Machine-learning estimates for known or invented materials (not calculations).

1. ordered La2ZnTe0.5S0.5 (No. 10): ML-r2SCAN+rVV10 K_0 57 GPa
2. MnFe2Cl6F4 (No. 29): ML-r2SCAN+U K_0 15.1 GPa
3. Na3InSb2 (No. 72): ML-r2SCAN+rVV10 K_0 22.6 GPa
4. CH2ClI (No. 33): ML-r2SCAN+rVV10 K_0 8.4 GPa
5. La3Zn4Si2 (No. 12): ML-r²SCAN K_0 70 GPa
6. Zr2WMn3 (No. 166): ML-r²SCAN K_0 128 GPa
7. Sc2HfC2 (No. 164): ML-r²SCAN K_0 118 GPa
8. SrZn2AlGe (No. 107): ML-r²SCAN K_0 63 GPa
9. Rb2SrO2 (Ibam): ML-r²SCAN K_0 31.3 GPa
10. Sr14Eu3Re3Mo6O39 (Amm2): ML-r²SCAN K_0 147 GPa
11. Sr2LaYPd4 (No. 13): ML-r²SCAN K_0 55 GPa
12. NbFeRuAl (No. 129): ML-r²SCAN K_0 234 GPa
13. Ba5Sr4Sc3 (P-1): ML-r²SCAN K_0 12.3 GPa
14. Sc5Ir4Ge (No. 123): ML-r²SCAN K_0 150 GPa
15. NbV2Sn (No. 40): ML-r²SCAN K_0 137 GPa
16. Sn3GeO5 (P21): ML-r²SCAN K_0 35.1 GPa
17. ScPd8 (No. 139): ML-r2SCAN+rVV10 K_0 182 GPa
18. V8Cr2Zn (No. 12): ML-r²SCAN K_0 139 GPa
19. Rb7O3F (No. 63): ML-r²SCAN K_0 21.5 GPa
20. Ag2GaBS4 (I-4): ML-r²SCAN K_0 81 GPa
21. NbFeIr (No. 74): ML-r²SCAN K_0 232 GPa
22. Sr2NiO5 (No. 146): ML-r²SCAN K_0 79 GPa
23. RbGe3As3 (No. 62): ML-r²SCAN K_0 23.2 GPa
24. Ni2SiTe2 (No. 194): ML-r2SCAN+rVV10 K_0 54 GPa
25. Hf4InGeN2 (No. 3): ML-r²SCAN K_0 164 GPa
26. Mn3NiHRu3 (No. 173): ML-r²SCAN K_0 183 GPa
27. Sc2ZrN3 (No. 71): ML-r2SCAN+rVV10 K_0 237 GPa
28. BaH4Mo6S12·3NH3 (No. 6): ML-r2SCAN+rVV10 K_0 32.3 GPa
29. Dy-124 (Ba2DyCu4O8): ML-r²SCAN K_0 122 GPa
30. Lu3S4F (C2/c): ML-r²SCAN K_0 72 GPa
31. Ca6O (No. 70): ML-r²SCAN K_0 22.7 GPa
32. FePt15Se16 (No. 42): ML-r²SCAN K_0 106 GPa